At the ML-r²SCAN+rVV10 level, the ZrTe₂/monolayer α-In₂Se₃ (octahedral In down) junction shows an unrelaxed work of separation W_sep of 0.3 J m-2.
At the ML-r²SCAN with HSE06 band edges level, a Se vacancy (V_Se) in ScSeS in P-3, trigonal (remark: further charges may be stable) shows a transition level ε(+1/0) measured from the VBM of 0.3 eV.
At the ML-r²SCAN level, Ni₇Pd₂Y₃ in R-3m, rhombohedral shows a Drude plasma energy ħΩ_p of 2.8 eV.
According to ML-r²SCAN, a GaV gate on a-SiO₂ (remark: a learned potential made the glass; this method failed a lab check) has an EWF of 4.3 eV.
At the ML-r²SCAN level, Pd₆SnZnF₁₆ in Pm, monoclinic shows an E_f of -1.7 eV atom⁻¹.
According to ML-r²SCAN+rVV10, a neutral Pb vacancy (V_Pb) in Pb₃Ag₃Cu₃Lu₃NaS₁₁ in P-1, triclinic (Pb-rich) has a defect formation energy of 2.0 eV.
According to ML-r²SCAN+rVV10, K6Al4Ga2Sn3S18 in C2/m has a CBM effective mass of 1.0 m₀.
According to ML-r²SCAN, LiSr4B3N6 in Im-3m (at 300 K) has a k_L (no isotope scattering) of 4 W m⁻¹ K⁻¹.
According to ML-r²SCAN+U, MnCuGe2O6 in C2/c (at 300 K) has a k_L (no isotope scattering) of 5 W m⁻¹ K⁻¹.
According to ML-r²SCAN, a neutral O vacancy (V_O) in AgMnLa₂Te₂O₂ in P-4m2, tetragonal (O-rich) has a defect formation energy of 6.4 eV.
According to ML-r²SCAN, CuMgGe3N5 in C2 has an effective mass of holes of 2.0 m₀.
According to ML-r²SCAN+rVV10, Bi₁₈Cu₇Mg₃Sr₄₄ in P-3m1, trigonal has an E_f of -0.7 eV atom⁻¹.
At the ML-r²SCAN level, a (010)-oriented VAgCs₂O₄ surface in Cmc2₁, orthorhombic shows a γ_surf of 0.2 J m-2.
At the ML-r²SCAN level, a (01-18)-oriented Th₃YN₄ surface in R-3m, rhombohedral shows an E_vac − E_F of 2.0 eV.
According to ML-r²SCAN with HSE06's shift, amorphous 62.1TiO₂-27.6Al₂O₃-10.3La₂O₃ (mol%) (remark: a learned potential made the glass; this method failed a lab check) has an estimated Tauc optical gap of 4.3 eV.
At the ML-r²SCAN level, Cr28Ga3Fe14Mo3 in P2/m shows a Drude plasma energy ħΩ_p of 1.7 eV.
According to ML-r²SCAN with HSE06 band edges, N vacancy in CdGa2GeN4 in I-42m (remark: further charges may be stable) has a transition level ε(0/−1) measured from the VBM of 2.6 eV.
At the ML-r²SCAN+rVV10 level, Ca2Ni3O8 in C2/m shows an estimated E_gap of 1.1 eV.
At the ML-r²SCAN+rVV10 with HSE06 band edges level, Pd (111) in contact with MgO (001) shows an electron Schottky barrier of 4.1 eV.
At the ML-r²SCAN level, Th2Ti6Nb4Bi3N6 in C2/m shows an incompressibility of 135 GPa.
According to ML-r²SCAN, Sn₂Co₂YLaC in Cm, monoclinic has a shear modulus of elasticity of 42 GPa.
According to ML-r²SCAN, MoSi2 on AlAs(110) has a γ_int of 2.0 J m-2.
At the ML-r²SCAN level, a CaRu gate on a-HfO₂ (remark: a learned potential made the glass; this method failed a lab check) shows an EWF of 3.3 eV.
According to ML-r²SCAN+U+rVV10, BaMg₃O₄ in Pm-3m, cubic has an estimated E_gap of 2.2 eV.
According to ML-HSE06, Bi₄Ni₄Zr₂Hf in I-42m, tetragonal has an estimated E_gap of 0.7 eV.
According to ML-r²SCAN+rVV10, a (10-10)-oriented CdCsI₃ surface in P6₃/mmc, hexagonal has an ionisation energy of 5.6 eV.
At the ML-HSE06 level, interstitial Hg in CdHg2O3 in Imm2 (remark: further charges may be stable) shows a transition level ε(+1/0) measured from the VBM of 0.4 eV.
According to ML-HSE06, Al₄GeSe₃S in P1, triclinic has an estimated E_gap of 2.7 eV.
At the ML-r²SCAN+rVV10 on a learned potential's paths level, As interstitial migration in Bi₂Sn₃As₆ in R-3m, rhombohedral (path: the easiest) shows an E_mig of 0.6 eV.
According to ML-r²SCAN+rVV10 with HSE06 band edges, Os (0001) in contact with NaF (110) has an electron Schottky barrier of 3.8 eV.
At the ML-r²SCAN level, an isolated Si impurity in Al shows a ΔH_sol (elemental solute reference) of 0.7 eV.
At the ML-r²SCAN level, a-Hf₀.₅₂Al₀.₄₈O₀.₉₉₃N₀.₅₁₁ (remark: a learned potential made the glass) shows a dielectric constant κ (static) of 16.